Surrogate-model predictions

We ran estimated r2SCAN+rVV10 on cubic VH2(110) deposited on rhombohedral AlF3(10-14) (remark: this method failed a lab check: work of separation) and found that its ideal work of separation is 0.84 J/m2.